# Output of a DFT surrogate

With ML-HSE06 + spin-orbit coupling, we obtain for the junction between AlAsP (P content 12.5%) and AlGaP (Al content 18.75%) (substrate: Ge(110)) (remark: this method failed a lab check) an electron barrier from AlAs0.875P0.125 into Al0.1875Ga0.8125P of 0.1 eV.
Calculations on the junction between cadmium sulfide and InAlAs (In content 37.5%) (substrate: InP(001)) with ML-HSE06 + spin-orbit coupling (remark: this method failed a lab check) yield an electron barrier from CdS into In0.375Al0.625As of 0.7 eV.
Calculations on the junction between Al0.8125Ga0.1875As0.0625Sb0.9375 and aluminum arsenide (substrate: In0.15Ga0.85As(001)) with ML-HSE06 + spin-orbit coupling (remark: this method failed a lab check) yield an electron barrier from Al0.8125Ga0.1875As0.0625Sb0.9375 into AlAs of 0.0 eV.
Calculations on In0.5Ga0.5As0.625Sb0.375/AlSb on InP(110) with ML-HSE06 + spin-orbit coupling (remark: this method failed a lab check) yield an electron barrier from In0.5Ga0.5As0.625Sb0.375 into AlSb of 0.5 eV.
Calculations on the junction between GaAsP (P content 25%) and In0.5625Ga0.4375As0.375P0.625 (substrate: InAs(001)) with ML-HSE06 + spin-orbit coupling (remark: this method failed a lab check) yield an electron barrier from GaAs0.75P0.25 into In0.5625Ga0.4375As0.375P0.625 of 0.1 eV.
With ML-HSE06 + spin-orbit coupling, we obtain for the junction between In0.8125Al0.1875As0.625P0.375 and aluminum antimonide (substrate: InP(001)) (remark: this method failed a lab check) an electron barrier from In0.8125Al0.1875As0.625P0.375 into AlSb of 0.6 eV.
Calculations on the junction between aluminum phosphide and AlAsP (P content 12.5%) (substrate: Al0.125Ga0.875P(001)) with ML-HSE06 + spin-orbit coupling (remark: this method failed a lab check) yield an electron barrier from AlP into AlAs0.875P0.125 of 0.1 eV.
With ML-HSE06 + spin-orbit coupling, we obtain for the junction between In0.5625Al0.1875Ga0.25As0.4375P0.5625 and Hg0.3125Cd0.6875S0.3125Se0.6875 (substrate: InP(001)) (remark: this method failed a lab check) an electron barrier from In0.5625Al0.1875Ga0.25As0.4375P0.5625 into Hg0.3125Cd0.6875S0.3125Se0.6875 of -0.8 eV.
With ML-HSE06 + spin-orbit coupling, we obtain for the junction between germanium and Al0.75Ga0.25As0.0625Sb0.9375 (substrate: Si0.8125Ge0.1875(001)) (remark: this method failed a lab check) an electron barrier from Ge into Al0.75Ga0.25As0.0625Sb0.9375 of -0.3 eV.
With ML-HSE06 + spin-orbit coupling, we obtain for the junction between germanium and In0.125Al0.5Ga0.375As (substrate: In0.25Al0.75P(001)) (remark: this method failed a lab check) an electron barrier from Ge into In0.125Al0.5Ga0.375As of 0.1 eV.
With ML-HSE06 + spin-orbit coupling, we obtain for the junction between gallium arsenide and In0.125Al0.3125Ga0.5625As0.6875P0.3125 (substrate: Ge(110)) (remark: this method failed a lab check) an electron barrier from GaAs into In0.125Al0.3125Ga0.5625As0.6875P0.3125 of 0.3 eV.
With ML-HSE06 + spin-orbit coupling, we obtain for the junction between InGaAs (In content 25%) and ZnMgSe (Zn content 18.75%) (substrate: Al0.625Ga0.375P(110)) (remark: this method failed a lab check) an electron barrier from In0.25Ga0.75As into Zn0.1875Mg0.8125Se of 0.2 eV.
Calculations on the junction between zinc telluride and GaAsSb (Sb content 50%) (substrate: InP(001)) with ML-HSE06 + spin-orbit coupling (remark: this method failed a lab check) yield an electron barrier from ZnTe into GaAs0.5Sb0.5 of -0.9 eV.
Calculations on In0.5Ga0.5As/Al0.75Ga0.25As0.5Sb0.5 on InAs(001) with ML-HSE06 + spin-orbit coupling (remark: this method failed a lab check) yield an electron barrier from In0.5Ga0.5As into Al0.75Ga0.25As0.5Sb0.5 of 1.0 eV.
With ML-HSE06 + spin-orbit coupling, we obtain for AlAs/CdSe on InP(110) (remark: this method failed a lab check) an electron barrier from AlAs into CdSe of -0.9 eV.
With ML-HSE06 + spin-orbit coupling, we obtain for the junction between MgSTe (Te content 68.75%) and MgSTe (Te content 56.25%) (substrate: GaAs0.3125Sb0.6875(001)) (remark: this method failed a lab check) an electron barrier from MgS0.3125Te0.6875 into MgS0.4375Te0.5625 of 0.0 eV.
With ML-HSE06 + spin-orbit coupling, we obtain for the junction between indium phosphide and AlAsP (P content 62.5%) (substrate: Zn0.6875Mg0.3125Se(001)) (remark: this method failed a lab check) an electron barrier from InP into AlAs0.375P0.625 of 0.0 eV.
Calculations on the junction between InGaAs (In content 31.25%) and AlAsP (P content 37.5%) (substrate: GaP(001)) with ML-HSE06 + spin-orbit coupling (remark: this method failed a lab check) yield an electron barrier from In0.3125Ga0.6875As into AlAs0.625P0.375 of -0.1 eV.
Calculations on the junction between InGaAs (In content 81.25%) and AlAsSb (Sb content 25%) (substrate: InP(001)) with ML-HSE06 + spin-orbit coupling (remark: this method failed a lab check) yield an electron barrier from In0.8125Ga0.1875As into AlAs0.75Sb0.25 of 0.9 eV.
Calculations on the junction between ZnCdSe (Zn content 56.25%) and GaAsSb (Sb content 12.5%) (substrate: InP(001)) with ML-HSE06 + spin-orbit coupling (remark: this method failed a lab check) yield an electron barrier from Zn0.5625Cd0.4375Se into GaAs0.875Sb0.125 of -0.1 eV.
Calculations on the junction between indium antimonide and InPSb (Sb content 43.75%) (substrate: GaSb(001)) with ML-HSE06 + spin-orbit coupling (remark: this method failed a lab check) yield an electron barrier from InSb into InP0.5625Sb0.4375 of -0.3 eV.
With ML-HSE06 + spin-orbit coupling, we obtain for the junction between CdMgTe (Cd content 75%) and CdSeTe (Te content 75%) (substrate: CdTe(001)) (remark: this method failed a lab check) an electron barrier from Cd0.75Mg0.25Te into CdSe0.25Te0.75 of -0.5 eV.
Calculations on the junction between In0.125Al0.875As0.25Sb0.75 and indium arsenide (substrate: InAs(001)) with ML-HSE06 + spin-orbit coupling (remark: this method failed a lab check) yield an electron barrier from In0.125Al0.875As0.25Sb0.75 into InAs of -1.3 eV.
Calculations on the junction between InAlP (In content 62.5%) and In0.3125Ga0.6875As0.9375P0.0625 (substrate: AlAs0.75P0.25(001)) with ML-HSE06 + spin-orbit coupling (remark: this method failed a lab check) yield an electron barrier from In0.625Al0.375P into In0.3125Ga0.6875As0.9375P0.0625 of -0.5 eV.